Machine-learning estimates, not calculations

With estimated HSE06, we obtain for a complex of one F atom in an interstitial position and Re substituting for Si at nearest-neighbour separation in 4H-SiC a binding energy of the +1 complex of 1.43 eV.